Estimates from a network trained on simulations for real and hypothetical materials (not calculations).

With ML-r2SCAN+rVV10, we obtain for monoclinic C$_{14}$H$_8$S$_4$ (P2$_1$/c, No. 14) a mean lattice thermal conductivity with one isotope of each element at 300 K by the Boltzmann equation in r2SCAN of 1.8 W/(m K).

With ML-r2SCAN, we obtain for orthorhombic Nb$_2$SrO$_6$ (Pnma, No. 62) (temperature: 300) a mean lattice thermal conductivity with one isotope of each element at 300 K by the Boltzmann equation in r2SCAN of 4 W/(m K).

With ML-r2SCAN, we obtain for Hg3BeTe4 (P-43m) a mean lattice thermal conductivity with one isotope of each element at 300 K by the Boltzmann equation in r2SCAN of 0.8 W/(m K).

With ML-r2SCAN, we obtain for tetragonal Re$_6$KIO$_{25}$ (P4/m, No. 83) (temperature: 300 K) an isotopically pure lattice thermal conductivity of 1.1 W/(m K).